crystal, theory, remark, result
interface of In0.1875Al0.8125P0.4375As0.5625 with Ga0.0625In0.9375P (substrate: InP(001)), ML-HSE06 with spin–orbit coupling, this method failed a lab check, E_v(In0.1875Al0.8125P0.4375As0.5625) - E_v(In0.9375Ga0.0625P) 0.04 eV
interface of Al0.125Ga0.875P0.625Sb0.375 with GaSb0.9375As0.0625 (substrate: In0.55Ga0.45As(110)), ML-HSE06 with spin–orbit coupling, this method failed a lab check, E_v(Al0.125Ga0.875P0.625Sb0.375) - E_v(GaAs0.0625Sb0.9375) -0.57 eV
AlAs0.875Sb0.125/GaAs0.5625Sb0.4375 on GaAs0.8125Sb0.1875(001), ML-HSE06 with spin–orbit coupling, this method failed a lab check, E_v(AlAs0.875Sb0.125) - E_v(GaAs0.5625Sb0.4375) -0.86 eV
interface of Al0.6875In0.3125As with AlP0.625As0.375 (substrate: GaAs(001)), ML-HSE06 with spin–orbit coupling, this method failed a lab check, E_v(In0.3125Al0.6875As) - E_v(AlAs0.375P0.625) 0.52 eV
Zn0.0625Cd0.9375S0.0625Te0.9375/ZnTe on MgSe(001), ML-HSE06 with spin–orbit coupling, this method failed a lab check, E_v(Zn0.0625Cd0.9375S0.0625Te0.9375) - E_v(ZnTe) 0.12 eV
Si0.84375Ge0.0625Sn0.09375/In0.5625Al0.4375As on Si0.75Ge0.25(110), ML-HSE06 with spin–orbit coupling, this method failed a lab check, E_v(Si0.84375Ge0.0625Sn0.09375) - E_v(In0.5625Al0.4375As) -0.03 eV
interface of AlSb0.4375As0.5625 with In0.3125Ga0.6875As0.625Sb0.375 (substrate: InAs(001)), ML-HSE06 with spin–orbit coupling, this method failed a lab check, E_v(AlAs0.5625Sb0.4375) - E_v(In0.3125Ga0.6875As0.625Sb0.375) -0.40 eV
interface of Ge0.34375Si0.65625 with Ge0.0625Si0.9375 (substrate: Ge(001)), ML-HSE06 with spin–orbit coupling, this method failed a lab check, E_v(Si0.65625Ge0.34375) - E_v(Si0.9375Ge0.0625) 0.12 eV